Approximate values from a learned model for known or invented materials (not simulated directly):

ML-r²SCAN run on CuScHfCl4 (Imma) finished: CBM effective mass = 1.3 m₀
ML-r2SCAN+rVV10 run on AgTlRb4Sb2I12 (Fm-3m, cubic) finished: CBM effective mass = 0.23 m₀
ML-r²SCAN run on CoSc2GeO7 (Pnnm, orthorhombic) finished: CBM effective mass = 5 m₀
ML-r²SCAN run on BeLa2SiO6 (C2, monoclinic) finished: CBM effective mass = 1.5 m₀